Estimated by a model fitted to DFT

With ML-predicted r²SCAN+rVV10, we obtain for P21/c Co2Al9(001)/Pm-3m HoHg(110) an ideal work of separation of 2.42 J/m2. Calculations on P4/nmm ZrSiSe(001)/I-4 Cu2ZnSnS4(100) with ML-predicted r²SCAN+rVV10 (remark: this method failed a lab check: work of separation) yield an ideal work of separation of 0.19 J/m2. Calculations on R-3m Sb(0001)/P63/mmc Nb2GaC(0001) with ML-predicted r²SCAN+rVV10 yield an ideal work of separation of 2.07 J/m2. Calculations on Fm-3m Co2FeSi(110) on Fm-3m K2SnCl6(110) with ML-predicted r²SCAN+rVV10 (remark: this method failed a lab check: work of separation) yield an ideal work of separation of 0.98 J/m2. With ML-predicted r²SCAN+rVV10, we obtain for Fm-3m Cu(100)/C2/c BiVO4(010) (remark: this method failed a lab check: work of separation) an ideal work of separation of 1.23 J/m2. Calculations on Pm-3m LaZn(100)/P213 PdGa(100) with ML-predicted r²SCAN+rVV10 yield an ideal work of separation of 2.5 J/m2. With ML-predicted r²SCAN+rVV10, we obtain for P63/mmc Ti2GaC(0001)/I4/mcm Hf2Ge(101) an ideal work of separation of 3.64 J/m2. With ML-predicted r²SCAN+rVV10, we obtain for P-3m1 NiTe2(0001) on Pnma SnS(100) (remark: this method failed a lab check: work of separation) an ideal work of separation of 0.39 J/m2.